Machine-learning estimates, not calculations

Formula, Space group, System, Method, Binding energy (positive if they attract) (between neutral defects) [eV]
Cu2O (cuprous oxide), Pn-3m, defect pair of the H interstitial and the Li interstitial, surrogate hybrid DFT (HSE06), 1.28